# Learned estimates of DFT results for known or invented materials

We ran ML-DFT-r2SCAN on TiNi₁₂Rh₃ (P3̄m1, no. 164) and found that its intensity reflection coefficient at 650 nm is 68.0 %.

We ran ML-DFT-r2SCAN on Zr7Ta4Se2S14 (Fd-3m) and found that its intensity reflection coefficient at 650 nm is 39.7 %.